Estimates for ideal, clean interfaces

[ML-predicted r²SCAN+rVV10] perovskite LaRhO3 (100) with an α-W (110) overlayer (remark: this method failed a lab check: work of separation): work of separation = 4.41 J/m²